Estimated by a model fitted to DFT

Compound  Space group  System  Theory  Remark  Result
alpha-Al2O3  R-3c  Ni atom at an interstitial site beside a Sn atom occupying an Al site  surrogate HSE06  -  complex binding energy for total charge +4 -1.6 eV
α-quartz SiO2  -  single Zr atom replacing Si adjacent to substitutional Cu on the Si site  surrogate HSE06  shallow levels aren't counted  -1/-2 ionization level above the VBM 3.86 eV
β-Ga2O3  -  substitutional carbon on the gallium sublattice next to a copper interstitial  estimated HSE06  shallow levels aren't counted  position of the +3/+2 level above the VBM 1.63 eV
4H-SiC  -  vanadium atom occupying a carbon lattice site complexed with a titanium atom occupying a carbon lattice site  ML-HSE06  -  E_b for E_F at the CBM (positive means attraction) 0.41 eV
HfO2  Pca21  one Nb atom in place of a host Hf atom and a single Li interstitial side by side  ML-predicted HSE06  -  energy released by the reaction Nb_Hf(+1) + Li_i(+1) → Nb_Hf–Li_i(+2) 0.07 eV
diamond cubic Si  Fd-3m  Te on Si's site next to interstitial Mn  ML-predicted HSE06  -  fixed-charge binding energy (q = +1) 0.92 eV
wurtzite GaN  -  complex of In in place of one Ga atom and substitutional W on the Ga sublattice  ML-predicted HSE06  shallow levels aren't counted  +3/+2 thermodynamic level below the CBM 1.99 eV
hafnon, HfSiO4  -  nearest-neighbor pair of a H_i interstitial and La on the Si site  ML-HSE06  -  reaction energy gain for La_Si(0) + H_i(+1) → La_Si–H_i(+1) 0.68 eV
monoclinic ZrO2  -  Ta replacing a Zr atom paired with Ta at a Zr site  ML-estimated HSE06  -  charge-neutral pair binding energy 0.16 eV
sinoite (Si2N2O)  -  complex of a single Fe atom replacing Si and a single Al atom replacing Si at nearest-neighbour separation  ML-estimated HSE06  -  binding energy in the neutral charge state 0.51 eV
diamond  -  N_C-Si_C pair  ML-predicted HSE06  shallow levels aren't counted  transition level above valence band (0/-1) 4.3 eV
zinc-blende GaAs  -  complex of magnesium on the gallium site and a nickel atom at an interstitial site  ML-estimated HSE06  -  binding energy (positive if they attract) (Mg_Ga(-1) + Ni_i(+2) → Mg_Ga–Ni_i(+1)) 0.83 eV
TiO2  -  Sc on interstitial sites, q = +3, anatase  estimated r2SCAN  -  long-range migration barrier 1.13 eV
rutile GeO2  -  nearest-neighbor pair of a Cu_i interstitial and gallium at a germanium site  estimated HSE06  shallow levels aren't counted  +1/0 level relative to the VBM 2.32 eV
AlN  P63mc  diffusing Co interstitials in the +2 charge state, wurtzite  estimated r2SCAN  -  migration barrier 1.59 eV
HfZrO4  Pc  nearest-neighbour configuration of substitutional In on the Zr site and the Cr interstitial, an ordered alloy  surrogate HSE06  -  binding energy of the +1 complex 0.65 eV
La2O3  -  Te_O + V_O complex with charge 0, hexagonal  ML-r2SCAN  -  diffusion barrier 3.02 eV
zinc-blende InP  -  complex of F on the P sublattice and substitutional Be on the In site at nearest-neighbour separation  surrogate HSE06  shallow levels aren't counted  +1/-1 level below the conduction band minimum 0.1 eV
beta-Si3N4  -  nearest-neighbor pair of interstitial O and substitutional Ga on the Si sublattice  ML-HSE06  -  charge-neutral pair binding energy 0.49 eV
bulk 2H-MoS2  -  nearest-neighbor pair of a C_i interstitial and a Nb_Mo substitution  ML-predicted HSE06  -  binding energy of the -1 complex 0.32 eV